Values estimated by a neural network for known or invented materials (not calculations):

We ran an ML model of the study of adsorption in HSE06+D4 (starting from r²SCAN's structures) on a (110)-oriented surface of Sr₄LaAg₅ intermetallic (space group P4/mmm, no. 123) and found that its E_ads of H₂O (HSE06+D4) is -0.84 eV.
We ran ML-RPBE on SrSbS₃ (001) (space group Pnma, no. 62) and found that its ΔE_CO* (RPBE) is -0.10 eV.
When Zr₁₃ScS₃N₄ (001) (space group P2₁, no. 4) is calculated with an ML model of the study of adsorption in HSE06 (starting from r²SCAN's structures), the HSE06 adsorption energy of S is -3.76 eV.
When lanthanum trialuminide (210) (space group Pm3̄m, no. 221) is calculated with ML-RPBE, the E_ads(N) from RPBE is -1.18 eV.
We ran ML-r2SCAN on La₂ScZn₆CuIr (011̄2) (space group P3m1, no. 156) and found that its DFT-r2SCAN adsorption energy of atomic hydrogen is -0.75 eV.
When the (10-14) surface of Cu2Mn2Al (space group R-3m) is calculated with ML-RPBE, the E_ads(H) from RPBE is -0.31 eV.
When a (110)-oriented surface of tin iridium oxide Sn₁₁Ir₅O₃₂ (space group Pmm2, no. 25) is calculated with ML-RPBE, the E_ads(O) from RPBE is 2.59 eV.
When the (11-22) surface of Sr6Rh2Pd (space group P-31m) is calculated with ML-RPBE, the E_ads(N) from RPBE is -0.23 eV.
When Fe₂TeSn (051) (space group Imm2, no. 44) is calculated with an ML model of the study of adsorption in HSE06+D4 (starting from r²SCAN's structures), the E_ads of OH (HSE06+D4) is -0.03 eV.
We ran an ML model of the study of adsorption in HSE06 (starting from r²SCAN+rVV10's structures) on a (131)-oriented surface of tungsten vanadium carbide W₂VC₃ (space group C2/m, no. 12) and found that its adsorption energy E_ads of CO calculated with the HSE06 hybrid functional is -1.14 eV.
We ran ML-RPBE on a (100)-oriented surface of nickel antimonide Ni₃Sb (space group Pm3̄m, no. 221) and found that its ΔE_OH* (RPBE) is -0.03 eV.
When a (310)-oriented surface of barium phosphide BaP₁₀ (space group Cmc2₁, no. 36) is calculated with an ML model of the study of adsorption in HSE06 (starting from r²SCAN's structures), the HSE06 adsorption energy of S is -0.33 eV.
When a (0001)-oriented surface of Ti₅MoGa₃ intermetallic (space group P6₃/mcm, no. 193) is calculated with ML-RPBE, the E_ads(H) from RPBE is -1.06 eV.
When hafnium monocarbide (100) (space group Fm3̄m, no. 225) is calculated with ML-RPBE, the E_ads(N) from RPBE is 0.14 eV.
We ran an ML model of the study of adsorption in HSE06 (starting from r²SCAN's structures) on a (001)-oriented surface of calcium scandium gallium oxide Ca₂ScGaO₅ (space group Imma, no. 74) and found that its HSE06 adsorption energy of F is 0.31 eV.
We ran ML-r2SCAN on a (100)-oriented surface of ZrFe₄Cu intermetallic (space group F4̄3m, no. 216) and found that its r2SCAN-calculated adsorption energy E_ads for CO is -2.38 eV.
We ran ML-RPBE on the (510) surface of WPd3 (space group Cm) and found that its E_ads(O) from RPBE is -0.83 eV.
When the (10-12) surface of Hf6RuSn2 (space group P-62m) is calculated with an ML model of the study of adsorption in HSE06 (starting from r²SCAN's structures), the adsorption energy E_ads of OH calculated with the HSE06 hybrid functional is -2.61 eV.
When a (112)-oriented surface of Ca₂AlGa₃Sn₄ intermetallic (space group P4/nmm, no. 129) is calculated with ML-RPBE, the E_ads(H) from RPBE is -0.09 eV.
We ran ML-RPBE on Tm₂SeO₆ (101̄0) (space group P321, no. 150) and found that its ΔE_CO* (RPBE) is -0.70 eV.
We ran an ML model of the study of adsorption in HSE06 (starting from r²SCAN's structures) on silicon carbide (010) (space group Cmc2₁, no. 36) and found that its HSE06 adsorption energy of S is -0.97 eV.
When a (100)-oriented surface of TaNi₄Al₃ intermetallic (space group P4/mmm, no. 123) is calculated with ML-RPBE, the ΔE_CO* (RPBE) is -1.87 eV.
We ran ML-r2SCAN on a (100)-oriented surface of Rh₃Sn₄ intermetallic (space group C2/m, no. 12) and found that its DFT-r2SCAN adsorption energy of atomic hydrogen is -0.28 eV.
When the (011) surface of AlTaO4 (space group P-1) is calculated with an ML model of the study of adsorption in HSE06 (starting from r²SCAN's structures), the HSE06 adsorption energy of H is 1.12 eV.
We ran ML-RPBE on the (20-1) surface of Sc4Rh2Cu3 (space group C2/m) and found that its E_ads(H) from RPBE is -0.61 eV.
When a (101)-oriented surface of Mg₂Zn₂In intermetallic (space group P4₂/mnm, no. 136) is calculated with ML-RPBE, the E_ads(H) from RPBE is 0.13 eV.
We ran ML-RPBE on a (111)-oriented surface of cesium osmium oxide Cs₄OsO₄ (space group C2/m, no. 12) and found that its E_ads(C) from RPBE is 3.69 eV.
We ran ML-r2SCAN on a (111)-oriented surface of indium silicide In₇Si₂ (space group P4/mmm, no. 123) and found that its DFT-r2SCAN adsorption energy of atomic fluorine is -0.88 eV.
We ran ML-RPBE on a (201)-oriented surface of Ce₃Ir₂ intermetallic (space group P4/mbm, no. 127) and found that its E_ads(H) from RPBE is -0.55 eV.
We ran an ML model of the study of adsorption in HSE06+D4 (starting from r²SCAN's structures) on TiTaSbO₆ (110) (space group C2, no. 5) and found that its energy change on fluorine adsorption using the HSE06 hybrid functional with Grimme's D4 dispersion is 0.89 eV.
We ran ML-RPBE on Nd₄SmTbV₂N₈ (201̄) (space group C2, no. 5) and found that its ΔE_OH* (RPBE) is -1.68 eV.
When In₂GaTe₉As₉ (111̄) (space group P2/c, no. 13) is calculated with an ML model of the study of adsorption in HSE06 (starting from r²SCAN's structures), the HSE06 adsorption energy of O is 1.21 eV.